Estimated by a model fitted to DFT

{"compound": "Y2O3", "space_group": "Ia-3", "system": "Ge(i), q = -2, bixbyite", "method": "ML-predicted r2SCAN", "long-range migration barrier [eV]": 1.34}
{"compound": "zinc-blende SiGe", "space_group": "F-43m", "system": "Bi on Si's site next to Pt on Si's site, an ordered alloy", "method": "ML-estimated HSE06", "association energy for Bi_Si(+1) + Pt_Si(0) → Bi_Si–Pt_Si(+1) [eV]": 0.08}
{"compound": "zinc-blende GaAs", "system": "La_Ga-V_Ga pair", "method": "estimated HSE06", "remark": "shallow levels aren't counted", "-1/-2 level relative to the VBM [eV]": 0.61}
{"compound": "baddeleyite-type HfO2", "system": "Ni_i defect immediately neighbouring Ta at a site normally held by Hf", "method": "estimated HSE06", "remark": "shallow levels aren't counted", "E_C − ε(+2/+1) [eV]": 2.78}
{"compound": "wurtzite GaN", "system": "Hf_Ga substitutional defect adjacent to an extra Ga atom between lattice sites", "method": "surrogate HSE06", "binding energy (positive if they attract) (Hf_Ga(+1) + Ga_i(+3) → Hf_Ga–Ga_i(+4)) [eV]": -1.05}
{"compound": "zircon, ZrSiO4", "system": "S substituting O and migrating via a O vacancy in charge state +2", "method": "ML-predicted r2SCAN", "energy barrier for diffusion (excluding formation) [eV]": 2.32}
{"compound": "zinc-blende CdTe", "system": "I_Te with a neighbouring V_Te, q = +1", "method": "surrogate r2SCAN", "long-range migration barrier [eV]": 1.67}
{"compound": "3C-SiC", "system": "vacancy-mediated W_C (V_C partner) in the 0 charge state", "method": "estimated r2SCAN", "energy barrier for diffusion (excluding formation) [eV]": 4.64}
{"compound": "beta-Si3N4", "space_group": "P63/m", "system": "single Mn atom replacing Si adjacent to an interstitial C atom", "method": "ML-HSE06", "charge-conserving binding energy for Mn_Si(-2) + C_i(0) → Mn_Si–C_i(-2) [eV]": 1.25}
{"compound": "beta-Ga2O3", "space_group": "C2/m", "system": "Cl atom at an interstitial site beside N at an O site", "method": "ML-estimated HSE06", "remark": "shallow levels aren't counted", "+1/0 level, VBM-referenced [eV]": 1.59}
{"compound": "wurtzite ZnO", "system": "1NN complex of the Fe_i defect with Na substituting for Zn", "method": "ML-HSE06", "remark": "shallow levels aren't counted", "+2/+1 charge-state transition energy above the VBM [eV]": 0.89}
{"compound": "alpha-Al2O3", "system": "first-neighbour pair formed by a single Li atom replacing Al and the Fe-on-Al substitution", "method": "ML-HSE06", "binding energy (attraction positive) for Fe_Al(+1) + Li_Al(+1) → Fe_Al–Li_Al(+2) [eV]": 0.37}